Machine-learning estimates, not calculations

rhombohedral RbTmS$_2$ (10$\bar{1}$1) on a hexagonal PbI$_2$ (0001) substrate was studied in estimated r²SCAN+rVV10, where its work per unit area to separate the interface into two free surfaces equals 0.21 J/m2.

Within estimated r²SCAN+rVV10, Fd-3m ZrMo2(111) on Pm-3m TbMg(111) is found to have a work per unit area to separate the interface into two free surfaces of 3.67 J/m2.

a Nb (110) coating on VC (001) was studied in estimated r²SCAN+rVV10 (remark: this method has passed no lab check, and failed one on pairs that react), where its reversible work per unit area to separate the interface into two free surfaces equals 4.19 J/m2.

F-43m InSb(100) on P42/mnm NiF2(100) was studied in estimated r²SCAN+rVV10, where its work per unit area to separate the interface into two free surfaces equals 0.5 J/m2.

Within estimated r²SCAN+rVV10, F-43m ScNiSb(110) on F-43m DyNiSb(110) is found to have a work per unit area to separate the interface into two free surfaces of 2.84 J/m2.

Within estimated r²SCAN+rVV10, cubic LaMg$_3$ (110) on a tetragonal ZnSnSb$_2$ (110) substrate (remark: this method failed a lab check: work of separation) is found to have a work per unit area to separate the interface into two free surfaces of 1.64 J/m2.

hexagonal YGa$_2$ (0001) on a trigonal Ta$_2$C (0001) substrate was studied in estimated r²SCAN+rVV10, where its work per unit area to separate the interface into two free surfaces equals 3.82 J/m2.

rhombohedral PtCoO$_2$ (01$\bar{1}$2) on a tetragonal AlGaAs$_2$ (100) [zincblende (110)] substrate was studied in estimated r²SCAN+rVV10 (remark: this method failed a lab check: work of separation), where its work per unit area to separate the interface into two free surfaces equals 1.35 J/m2.